formula, symmetry, method, electron density of states mass [m_e]
SnZrF8, No. 84, ML-DFT-r2SCAN, 0.9